Estimated by a model fitted to DFT

face-centered cubic Pt (110)/cubic ScPt3 (111)
functional: ML-estimated r2SCAN+rVV10
work of separation: 3.94 J/m2

cubic ZrIr3 (100)/tetragonal TiAl3 (112)
functional: ML-estimated r2SCAN+rVV10
work of separation: 5.19 J/m2

orthorhombic K2PtS2 (001)/anosovite-type Ta3N5 (001)
functional: ML-estimated r2SCAN+rVV10
work of separation: 0.77 J/m2

cubic Fe (110)/orthorhombic PdSi (111)
functional: ML-estimated r2SCAN+rVV10
work of separation: 4.15 J/m2

Zr (0001)/Si-terminated V3Si (111) (A15 type)
functional: ML-estimated r2SCAN+rVV10
remark: this method has passed no lab check, and failed one on pairs that react
work of separation: 4 J/m2

hexagonal LaGa2 (10-12)/cubic CdSe (100)
functional: ML-estimated r2SCAN+rVV10
remark: this method failed a lab check: work of separation
work of separation: 1.74 J/m2

Mo (110)/N-terminated TaN (0001) (tungsten carbide structure)
functional: ML-estimated r2SCAN+rVV10
remark: this method has passed no lab check, and failed one on pairs that react
work of separation: 5.69 J/m2

Sr (001)/SiO2 (0001) (quartz structure)
functional: ML-estimated r2SCAN+rVV10
remark: this method failed a lab check: a work of adhesion's change between two substrates
work of separation: 0.32 J/m2

cubic LaSn3 (111)/face-centered cubic Al (100)
functional: ML-estimated r2SCAN+rVV10
work of separation: 1.41 J/m2

hexagonal Ho (0001)/orthorhombic Ru4Si3 (001)
functional: ML-estimated r2SCAN+rVV10
work of separation: 4 J/m2

F-43m InAs(110) on I4/mcm Ba3SiO5(112)
functional: ML-estimated r2SCAN+rVV10
work of separation: 0.63 J/m2

monoclinic TiS3 (001)/orthorhombic LaYO3 (100)
functional: ML-estimated r2SCAN+rVV10
work of separation: 0.59 J/m2

monoclinic HfS3 (001)/cubic RbBr (110)
functional: ML-estimated r2SCAN+rVV10
work of separation: 0.26 J/m2

rhombohedral HgIn (01-12)/orthorhombic Mg2SiO4 (100)
functional: ML-estimated r2SCAN+rVV10
remark: this method failed a lab check: work of separation
work of separation: 0.7 J/m2

P63/mcm Hf5Ge3(10-10) on Im-3m Ta(100)
functional: ML-estimated r2SCAN+rVV10
work of separation: 4.35 J/m2

Fd-3m SrPd2(110) on Fd-3m MgCu2(110)
functional: ML-estimated r2SCAN+rVV10
work of separation: 2.97 J/m2